I4K3O22RbSn3 (space group P6_322), at 300 K by ML-DFT-r2SCAN => lattice thermal conductivity without isotope scattering 2.26 W/mK
Sb<sub>7</sub>Te<sub>10</sub> (space group R32) by ML-r2SCAN+rVV10 => average lattice thermal conductivity κ<sub>L</sub> at room temperature without isotope scattering (Boltzmann transport equation, r2SCAN) 0.70 W/mK
Y2O2Se (space group P-3m1) by ML-DFT-r2SCAN => average lattice thermal conductivity κ<sub>L</sub> at room temperature without isotope scattering (Boltzmann transport equation, r2SCAN) 15.9 W/mK
LaCaSbS (space group R3m), T = 300 K by ML-DFT-r2SCAN => lattice thermal conductivity without isotope scattering 3.6 W/mK
Be<sub>3</sub>ZnFrF<sub>9</sub> (space group P2<sub>1</sub>), T = 300 K by ML-DFT-r2SCAN => lattice thermal conductivity without isotope scattering 0.90 W/mK
AcBO3 (space group Pnma) by ML-DFT-r2SCAN => average lattice thermal conductivity κ<sub>L</sub> at room temperature without isotope scattering (Boltzmann transport equation, r2SCAN) 3.4 W/mK
Zn<sub>2</sub>Sb<sub>2</sub>O<sub>7</sub> (space group Ima2), T = 300 K by ML-DFT-r2SCAN => lattice thermal conductivity without isotope scattering 4.7 W/mK
Na<sub>4</sub>B<sub>3</sub>Ti<sub>3</sub>O<sub>12</sub>Cl (space group P-43n), T = 300 K by ML-DFT-r2SCAN => lattice thermal conductivity without isotope scattering 2.39 W/mK
Al<sub>16</sub>Si<sub>7</sub>GeSe<sub>8</sub> (space group I-42d), T = 300 K by ML-r2SCAN+rVV10 => lattice thermal conductivity without isotope scattering 15.0 W/mK
PbBe<sub>2</sub>Pr<sub>2</sub>O<sub>7</sub> (space group P-42<sub>1</sub>m), T = 300 K by ML-DFT-r2SCAN => lattice thermal conductivity without isotope scattering 4.4 W/mK
SrSeO4 (space group I41/a), temperature: 300 by ML-DFT-r2SCAN => average lattice thermal conductivity κ<sub>L</sub> at room temperature without isotope scattering (Boltzmann transport equation, r2SCAN) 3.5 W/mK
KPb4LaSe6 (space group I41/amd), temperature: 300 by ML-DFT-r2SCAN => average lattice thermal conductivity κ<sub>L</sub> at room temperature without isotope scattering (Boltzmann transport equation, r2SCAN) 1.02 W/mK